Approximate values: calculated results with some random noise added.

The binding energy (positive if they attract) (S_N(+1) + v_N(+1) → S_N–v_N(+2)) for the (S_N + V_N) complex in zinc-blende boron nitride (remark: S_N–v_N can rearrange into a lower defect; v_N can rearrange into a lower defect), according to approximate r²SCAN, is about -0.35 eV.
Question: For Sb replacing Ge or Si at the interface between Ge and the Si(111) substrate (1.95×10¹⁴ atoms/cm²), what is the segregation energy (from the interior of Si) in approximate r²SCAN? Answer: about 0.01 eV.
The approximate r²SCAN functional places the transition level above valence band (0/-2) for the (O_F + Hᵢ) complex in cubic calcium difluoride at 6.1 eV.
The approximate r2SCAN+rVV10 with HSE06 band edges number for the hole barrier of monoclinic As₂Se₃(010) covered by WC-type MoP(101̄1) (remark: this method failed a lab check: a barrier's change between two metals on one substrate) is about 0.76 eV.
The approximate r2SCAN with HSE06 band edges value of the electron barrier for the Mo₃S₄–H-terminated diamond(110) interface (remark: this method failed its lab check) is about 5.1 eV.
[approximate r2SCAN (VASP, relaxed, k points: 4)] The segregation energy from the bulk for a-Ti₀.₃₃Si₀.₆₇/Si interface model 2 with As_Si in plane 3 (site 1, 4 Si in the first shell) is about -0.9 eV.
Going by approximate r²SCAN, the vacancy formation energy for migration of the Nb_Ta–V_Ta pair in bcc tantalum metal should be 2.86 eV.
Using approximate r2SCAN (VASP, relaxed), we find that the shift of the electron barrier for S for Si in the film (site 3, with 7 Ti and 1 Si as neighbours) at a contact of amorphous Ti0.50Si0.50 on Si, sample 7 is about 0.03 eV.
Evaluating the free energy of segregation to grain boundaries for Ta-doped Rh at 550 K with approximate r²SCAN gives about -0.19 eV.
Approximate r²SCAN segregation energy per defect for the Mo Σ13(320) GB (structure 2) with two C interstitials (sites 1 and 2): about -2.56 eV.
At the approximate HSE06 level, the binding energy (positive if they attract) (between neutral defects) for the (Si_Hf + Hᵢ) complex in hafnon (hafnium orthosilicate) is 2.8 eV.
Using approximate HSE06, we find that the binding energy (positive if they attract) (between neutral defects) for Al on C's site next to S on C's site in C (Fd-3m) is about 3.5 eV.
With the approximate r2SCAN with HSE06 band edges functional, the hole barrier for the LaIr₅–BAs(001) interface (remark: this method failed its lab check) works out to about 0.89 eV.
The approximate r2SCAN+rVV10 with HSE06 band edges functional places the valence offset (film less substrate) for I41/amd LuVO4(100) on Fm-3m GeTe(111) at about -4.34 eV.
The short answer is that the approximate r2SCAN+rVV10 with HSE06 band edges valence offset (film less substrate) for a cubic ZrO₂(110)/tetragonal SrO₂(001) stack is about -0.87 eV.
Approximate r2SCAN+rVV10 with HSE06 band edges hole barrier from the lower sheet into the upper for a bilayer with GeS on top of GaS (remark: this method failed a lab check: barrier for holes): about -1.15 eV.
Approximate HSE06 | Al₀.₂₅Ga₀.₇₅As on (001) GaAs with C substitution for As at the interface (1.56×10¹⁴ atoms/cm²) | segregation energy (from the interior of Al0.25Ga0.75As) | about -0.01 eV
